Estimated by a model fitted to DFT

Q: What does surrogate r2SCAN+rVV10 give for the tetragonal Bi$_{2}$O$_{2}$Se(101)/rhombohedral CaCN$_{2}$(01-12) interface?
A: The ideal work of separation is 0.5 J m⁻².

Task: estimate the surrogate r2SCAN+rVV10 result for the C15 YNi$_{2}$(110)/tetragonal TaAs(001) interface.
Answer: ideal work of separation 4.6 J m⁻²

Task: estimate the surrogate r2SCAN+rVV10 result for the hexagonal YB$_{2}$(10-11)/trigonal MgAl$_{2}$C$_{2}$(0001) interface (remark: this method failed a lab check: work of separation).
Answer: ideal work of separation 1.9 J m⁻²

Task: estimate the surrogate r2SCAN+rVV10 result for the antifluorite Rh$_{2}$P(111)/hexagonal LaGa$_{2}$(10-11) interface.
Answer: ideal work of separation 2.4 J m⁻²

Q: What does surrogate r2SCAN+rVV10 give for the chalcopyrite CaGeN$_{2}$(001)/SiO$_{2}$(001) [I-42d] interface?
A: The ideal work of separation is 2.5 J m⁻².

Task: estimate the surrogate r2SCAN+rVV10 result for Im-3m Nb(110) on Pbcn Rh2O3(001) (remark: this method failed a lab check: work of separation).
Answer: ideal work of separation 5.1 J m⁻²

Q: What does surrogate r2SCAN+rVV10 give for the cubic LaTe(100)/cubic SrSe(100) interface (remark: this method failed a lab check: work of separation)?
A: The ideal work of separation is 1 J m⁻².

Q: What does surrogate r2SCAN+rVV10 give for the A15 Cr$_{3}$Si(111)/hexagonal LaSeF(10-12) interface (remark: this method failed a lab check: work of separation)?
A: The ideal work of separation is 2 J m⁻².

Q: What does surrogate r2SCAN+rVV10 give for P63/mmc Nb4AlC3(0001) on I-42d CuAlTe2(103) (remark: this method failed a lab check: work of separation)?
A: The ideal work of separation is 2.5 J m⁻².

Task: estimate the surrogate r2SCAN+rVV10 result for Fm-3m Co2MnGe(111) on P312 SrGeTeO6(11-20) (remark: this method failed a lab check: work of separation).
Answer: ideal work of separation 2.4 J m⁻²

Task: estimate the surrogate r2SCAN+rVV10 result for the hexagonal YCu$_{5}$(10-10)/rhombohedral Ge$_{4}$As$_{2}$Te$_{7}$(0001) interface (remark: this method failed a lab check: work of separation).
Answer: ideal work of separation 1.6 J m⁻²

Task: estimate the surrogate r2SCAN+rVV10 result for Pm-3m VIr3(100) on P63mc ZnO(10-10) (remark: this method failed a lab check: work of separation).
Answer: ideal work of separation 2.6 J m⁻²

Q: What does surrogate r2SCAN+rVV10 give for the trigonal Co$_{2}$AlSi$_{2}$(0001)/monoclinic Ni$_{3}$Sn$_{4}$(20-1) interface?
A: The ideal work of separation is 2.7 J m⁻².

Task: estimate the surrogate r2SCAN+rVV10 result for Fd-3m Ge(100) on P21/c SrBiO3(010).
Answer: ideal work of separation 1.9 J m⁻²

Task: estimate the surrogate r2SCAN+rVV10 result for the orthorhombic Pd$_{3}$S(001)/tetragonal Y$_{2}$BiO$_{2}$(101) interface.
Answer: ideal work of separation 1.8 J m⁻²

Task: estimate the surrogate r2SCAN+rVV10 result for the defect chalcopyrite ZnAl$_{2}$Te$_{4}$(100)/cubic CrN(100) interface.
Answer: ideal work of separation 0.6 J m⁻²

Q: What does surrogate r2SCAN+rVV10 give for the tetragonal Ti$_{5}$Te$_{4}$(110)/orthorhombic InSbS$_{3}$(001) interface (remark: this method failed a lab check: work of separation)?
A: The ideal work of separation is 0.5 J m⁻².

Task: estimate the surrogate r2SCAN+rVV10 result for Sr(001) bonded to O-terminated PtCoO$_{2}$(01−11) (remark: this method has passed no lab check, and failed one on pairs that react).
Answer: ideal work of separation 2.8 J m⁻²

Q: What does surrogate r2SCAN+rVV10 give for P63/mmc V2AlC(0001) on I4/mmm NbPd3(112)?
A: The ideal work of separation is 5.3 J m⁻².

Q: What does surrogate r2SCAN+rVV10 give for the orthorhombic AgCu$_{2}$PS$_{4}$(010)/cubic PbS(111) interface?
A: The ideal work of separation is 0.3 J m⁻².

Q: What does surrogate r2SCAN+rVV10 give for Cmcm CaTi2O4(001) on Im-3m Na(111)?
A: The ideal work of separation is 0.6 J m⁻².

Q: What does surrogate r2SCAN+rVV10 give for P63/mmc Nb4AlC3(0001) on Im-3m Cs(110)?
A: The ideal work of separation is 0.9 J m⁻².

Q: What does surrogate r2SCAN+rVV10 give for Zn(0001) bonded to YF$_{3}$(111) (remark: this method failed a lab check: a work of adhesion's change between two substrates)?
A: The ideal work of separation is 0.3 J m⁻².

Q: What does surrogate r2SCAN+rVV10 give for the hexagonal NbSe$_{2}$(0001)/cubic TiNiSn(100) interface (remark: this method failed a lab check: work of separation)?
A: The ideal work of separation is 1.6 J m⁻².

Q: What does surrogate r2SCAN+rVV10 give for Pnma Cr3C2(001) on P-3m1 Co2AlSi2(0001)?
A: The ideal work of separation is 3.9 J m⁻².

Task: estimate the surrogate r2SCAN+rVV10 result for the CsCl-type SmRh(100)/CsCl-type TlCl(100) interface (remark: this method failed a lab check: work of separation).
Answer: ideal work of separation 1.3 J m⁻²

Q: What does surrogate r2SCAN+rVV10 give for the hexagonal Zr$_{3}$Al$_{3}$C$_{5}$(0001)/cubic Li$_{3}$Sb(111) interface (remark: this method failed a lab check: work of separation)?
A: The ideal work of separation is 1.2 J m⁻².

Task: estimate the surrogate r2SCAN+rVV10 result for the orthorhombic PdF$_{4}$(010)/monoclinic Al$_{2}$O$_{3}$(100) interface.
Answer: ideal work of separation 0.6 J m⁻²

Task: estimate the surrogate r2SCAN+rVV10 result for the hexagonal Nd(0001)/tetragonal Ba$_{2}$PbO$_{4}$(001) interface (remark: this method failed a lab check: work of separation).
Answer: ideal work of separation 3.4 J m⁻²

Q: What does surrogate r2SCAN+rVV10 give for the CsCl-type SmRh(100)/anti-ThCr2Si2-type Gd$_{2}$BiO$_{2}$(101) interface?
A: The ideal work of separation is 2.1 J m⁻².

Q: What does surrogate r2SCAN+rVV10 give for the hexagonal LaCu$_{2}$(0001)/enargite-type Cu$_{3}$PSe$_{4}$(010) interface (remark: this method failed a lab check: work of separation)?
A: The ideal work of separation is 2.5 J m⁻².

Task: estimate the surrogate r2SCAN+rVV10 result for Fddd RuAl2(001) on Cmc21 Si2N2O(110).
Answer: ideal work of separation 2.1 J m⁻²